Learned estimates of DFT results for possibly hypothetical materials (not calculations).

[ML-r2SCAN+rVV10 with HSE06 band edges] monolayer InSe on Ti(11-20) (remark: this method failed a lab check): electron injection barrier = 0.97 eV
[ML-r2SCAN+rVV10 with HSE06 band edges] ZrC(100)/1L GaSe contact (remark: this method failed a lab check): electron injection barrier = 0.51 eV
[ML-r2SCAN+rVV10 with HSE06 band edges] Cu(100)/1L Bi₂Se₃ contact (remark: this method failed a lab check): electron injection barrier = -0.80 eV
[ML-r2SCAN+rVV10 with HSE06 band edges] monolayer BiOCl on Pd(111) (remark: this method failed a lab check): electron injection barrier = 0.07 eV